Estimates, from a fitted model

For each compound: ML-estimated volume per atom [Å³ per atom]; ML-estimated coefficient of thermal conductivity [W m⁻¹ K⁻¹]
vanadium cobalt silver sulfide (V$_3$Co$_2$AgS$_6$): 15.6 1.89
magnesium lanthanum oxide (Mg$_3$LaO$_4$): 11.5 28.7
tantalum silver selenide (TaAg$_7$Se$_6$): 23 0.288
Cu$_2$P$_3$H$_3$PbO$_9$: 12.2 1.41
Sb$_4$Se$_9$: 27 1.16
NaSi$_3$P$_3$: 21 5.6
Rb$_2$Na$_2$TeO$_4$: 19.0 0.98
Mo$_3$H$_{15}$C$_3$Cl$_4$N$_3$: 11.1 2.33
K4PrSn2Cl11: 29 0.460
Na2MoP2O9: 13.0 2.28
Cr3Cu3Te4WO19: 12.9 1.84
neodymium iron oxide (Nd$_3$FeO): 23 2.09
ZrPt2C6H5: 11.4 6.6
sodium gallium phosphide (Na$_3$Ga$_2$P$_3$): 22 3.17
HAuC$_8$N$_2$O$_3$F$_6$ (space group P-42$_1$m, tetragonal): 13.2 1.47
thallium hafnium barium fluoride (TlHf$_2$BaF$_{11}$): 15.4 0.89
TeH$_9$C$_3$Se$_2$ClO$_7$: 12.5 1.22
strontium phosphide (Sr$_5$P$_8$) (space group C2/m, monoclinic): 26 2.21
Ag2CoInCr3S8: 18.6 1.09
HSe: 18.3 2.20
Ta$_2$Si$_2$O$_7$: 11.9 5.1
Na$_2$MgPd intermetallic: 23 82
Ni$_2$BCl$_3$O$_3$F$_{10}$: 13.9 1.49
K$_3$Ag$_{1.32}$Cs$_{1.68}$W$_2$O$_6$F$_6$: 17.4 0.67
Ga$_2$H$_{13}$Na$_6$NV$_2$O$_{11}$: 10.5 1.79
Rb$_2$Sr(CO$_3$)$_2$: 15.8 1.14
Cd5Bi3HO9: 14.9 1.17
NaPbF6: 15.7 1.90
lithium lanthanum sulfide (LiLaS$_2$): 22 1.84
BeCu$_2$H$_4$S$_2$O$_8$: 10.3 1.66
NaTlF4: 13.1 1.72
CsCu5As2BrO10: 15.2 2.09